Surrogate-model predictions

| Compound | Method | Remark | Work of separation [J/m²] |
|---|---|---|---|
| CoGe2(110) covered by TbMg(110) | estimated r2SCAN+rVV10 | - | 2.88 |
| R-3m PtCoO2(0001) on Pm-3m SrHg(100) | estimated r2SCAN+rVV10 | - | 4.6 |
| InSiTe3(0001) covered by NdGa2(0001) | estimated r2SCAN+rVV10 | this method failed a lab check: work of separation | 1.92 |
| Bi2Se3(0001) covered by t-ZrO2(100) | estimated r2SCAN+rVV10 | - | 0.47 |
| CuInS2(103) covered by BaMoO3(111) | estimated r2SCAN+rVV10 | this method failed a lab check: work of separation | 2.44 |
| Ce(111)–YTaO4(−111) interface | estimated r2SCAN+rVV10 | this method failed a lab check: a work of adhesion's change between two substrates | 1.63 |
| Pm-3m YPd3(111) on Pm-3m AuZn(111) | estimated r2SCAN+rVV10 | - | 2.72 |
| P-3m1 ZrTe2(0001) on I4/mmm Ba2HfS4(001) | estimated r2SCAN+rVV10 | this method failed a lab check: work of separation | 0.36 |
| P4/mbm V3B2(110) on Fm-3m Ag(100) | estimated r2SCAN+rVV10 | - | 3.23 |
| ZnGeP2(100) covered by ThIr5(10-10) | estimated r2SCAN+rVV10 | this method failed a lab check: work of separation | 3.19 |
| Au(001) on TaSi2(10−11) (C40 structure) | estimated r2SCAN+rVV10 | this method has passed no lab check, and failed one on pairs that react | 2.86 |
| WC(11-20) covered by Ni3B(010) | estimated r2SCAN+rVV10 | - | 5.03 |
| SnF4(001) covered by GaGeTe(0001) | estimated r2SCAN+rVV10 | - | 0.21 |
| BaO2(001) covered by WSi2(001) | estimated r2SCAN+rVV10 | this method failed a lab check: work of separation | 2.08 |
| NbO(100) covered by PrCd(100) | estimated r2SCAN+rVV10 | - | 2.4 |
| Fm-3m TiC(100) on Fm-3m Rb2PtCl6(110) | estimated r2SCAN+rVV10 | this method failed a lab check: work of separation | 0.36 |
| V3B2(100) covered by Ta3S2(010) | estimated r2SCAN+rVV10 | - | 2.07 |
| NaI(110) covered by HfS2(0001) | estimated r2SCAN+rVV10 | - | 0.2 |
| Pm-3m K3AuO(110) on P-4m2 InGaSb2(112) [zincblende (110)] | estimated r2SCAN+rVV10 | - | 0.31 |
| LaCd(110) covered by LaCu2(10-10) | estimated r2SCAN+rVV10 | - | 2.31 |
| Pm-3m LiTl(100) on R-3c AlF3(10-14) | estimated r2SCAN+rVV10 | this method failed a lab check: work of separation | 0.95 |
| LaP(100) covered by FeSi(110) | estimated r2SCAN+rVV10 | - | 1.78 |
| BaGeF6(01-12) covered by NbC(100) | estimated r2SCAN+rVV10 | this method failed a lab check: work of separation | 0.8 |
| AlB2(0001) covered by YZn(110) | estimated r2SCAN+rVV10 | - | 3.24 |